Estimates, from a fitted model

Columns: ML-estimated forbidden gap [electronvolts]; ML-estimated Debye temperature [K]
Cs0.01Rb0.99AuBr3, 1.48 110
Zn0.94Cd0.06Te, 2.22 220
Rb3In2Br9, 3.43 130
P0.05Na0.95O3, 2.69 320
KGe0.75Sn0.25AuS3, 2.41 170
Sn0.03Co0.97Ta2O6, 3.21 460
Cs2HfF4Br2, 5.95 160
P21/c AlV(SeO4)2, 2.77 400